Machine-learning estimates, not calculations

Within ML-estimated r2SCAN+rVV10, P63/mmc Sr(10-11) on I41/amd Mo2N(001) is found to have a work of separation of 1.66 J/m².

Within ML-estimated r2SCAN+rVV10, a film of cubic PmPo(100) on L12 ScRh3(111) is found to have a work of separation of 2.46 J/m².

a Cu(111) coating on LiTaO3(11−20) was studied in ML-estimated r2SCAN+rVV10 (remark: this method failed a lab check: a work of adhesion's change between two substrates), where its work of separation equals 0.88 J/m².

a film of cubic Ca(111) on cubic Pd3Sn(111) was studied in ML-estimated r2SCAN+rVV10, where its work of separation equals 2.51 J/m².

Within ML-estimated r2SCAN+rVV10, Fm-3m TiN(100) on P63/mmc Ti3SiC2(0001) is found to have a work of separation of 2.99 J/m².

Within ML-estimated r2SCAN+rVV10, Fm-3m Al(100) on P-3m1 Ag2BaS2(0001) (remark: this method failed a lab check: work of separation) is found to have a work of separation of 1.18 J/m².

Within ML-estimated r2SCAN+rVV10, I4/mcm CuAl2(110) on Pnma Ru2Si(100) is found to have a work of separation of 4.77 J/m².

Within ML-estimated r2SCAN+rVV10, a film of Chevrel-phase Mo3Te4(10-11) on chalcopyrite CuBS2(101) (remark: this method failed a lab check: work of separation) is found to have a work of separation of 0.74 J/m².

a film of body-centered cubic Na(100) on hexagonal close-packed Os(0001) was studied in ML-estimated r2SCAN+rVV10, where its work of separation equals 1.7 J/m².

Within ML-estimated r2SCAN+rVV10, a film of trigonal BaMg2P2(0001) on α-CaF2(110) is found to have a work of separation of 1.06 J/m².

Within ML-estimated r2SCAN+rVV10, a film of cubic PdCu3(100) on cubic ZnTe(110) (remark: this method failed a lab check: work of separation) is found to have a work of separation of 1.38 J/m².

Within ML-estimated r2SCAN+rVV10, a film of half-Heusler NdPdBi(100) on rhombohedral AgInO2(01-12) is found to have a work of separation of 1.62 J/m².